BiInTe (C2/m), at 300 K by ML-r²SCAN+rVV10 -> Λ_median of heat-carrying phonons 33 nm
MgGaO(BO3) (Pnma), at 300 K by ML-DFT (r2SCAN) -> Λ_median of heat-carrying phonons 31 nm
KBeAs (P4/nmm), absolute temperature 300 K by ML-r²SCAN+rVV10 -> Λ_median of heat-carrying phonons 23 nm
Sc2Te3 (Pnma), at 300 K by ML-DFT (r2SCAN) -> Λ_median of heat-carrying phonons 24 nm